Nd2O10Si3Sr (P-1) was studied in ML-DFT-r2SCAN, where its F_vib(298 K) equals 55 meV per atom.
Within ML-DFT-r2SCAN, Se2Zr9 (I41/amd) is found to have a F_vib(298 K) of -28 meV per atom.
Within ML-r2SCAN+U, V(SbO4)F (C2/c) is found to have a F_vib(298 K) of 46 meV per atom.
Within ML-DFT-r2SCAN, Cr2LaMnMo2P5 (P63/mmc) is found to have a F_vib(298 K) of 9 meV per atom.
Ba2Ca3O5 (C2/m) was studied in ML-DFT-r2SCAN, where its F_vib(298 K) equals 4 meV per atom.
AsCaO6Rh (P312) was studied in ML-DFT-r2SCAN, where its F_vib(298 K) equals 50 meV per atom.
In4MgMnSe8 (C2) was studied in ML-r2SCAN+rVV10, where its F_vib(298 K) equals -40 meV per atom.
Au17Mg17Pd2Sn2 (C2/m) was studied in ML-DFT-r2SCAN, where its F_vib(298 K) equals -46 meV per atom.
F2HLi (Pnnm) was studied in ML-DFT-r2SCAN, where its F_vib(298 K) equals 84 meV per atom.
In4Li4Se12SiTi (Pmm2) was studied in ML-DFT-r2SCAN, where its F_vib(298 K) equals -27 meV per atom.
Ag2B2O3Se (C2) was studied in ML-DFT-r2SCAN, where its F_vib(298 K) equals 44 meV per atom.
Br4Fr2Se (I4/mmm) was studied in ML-r2SCAN+rVV10, where its F_vib(298 K) equals -86 meV per atom.
Within ML-DFT-r2SCAN, F5RbSn2 (Imma) is found to have a F_vib(298 K) of -27 meV per atom.
Within ML-DFT-r2SCAN, Pr3Ga4Te6 (P-3m1) is found to have a F_vib(298 K) of -62 meV per atom.
Within ML-r2SCAN+U, ordered Ba0.4Ca0.6Mg2O5 (P21) is found to have a F_vib(298 K) of 45 meV per atom.
Within ML-DFT-r2SCAN, shandite-type In2Ni3S2 is found to have a F_vib(298 K) of -20 meV per atom.
Within ML-DFT-r2SCAN, Ge2O7Y2 (Fd-3m) is found to have a F_vib(298 K) of 50 meV per atom.
HO10Sb3Se (Aea2) was studied in ML-r2SCAN+rVV10, where its F_vib(298 K) equals 67 meV per atom.
Within ML-DFT-r2SCAN, CaNd2O4 (Pnma) is found to have a F_vib(298 K) of 14 meV per atom.
Within ML-DFT-r2SCAN, CaFe2Mg2N21Sc15 (P-1) is found to have a F_vib(298 K) of 50 meV per atom.
In3K3O8Pd (C2/m) was studied in ML-DFT-r2SCAN, where its F_vib(298 K) equals 24 meV per atom.
Within ML-DFT-r2SCAN, Co2Cr2InSb (I-42d) is found to have a F_vib(298 K) of -15 meV per atom.
Within ML-r2SCAN+rVV10, C20H8F6O6 (P-1) is found to have a F_vib(298 K) of 153 meV per atom.
Ga4Mn9Ta3 (Pm-3m) was studied in ML-DFT-r2SCAN, where its F_vib(298 K) equals -17 meV per atom.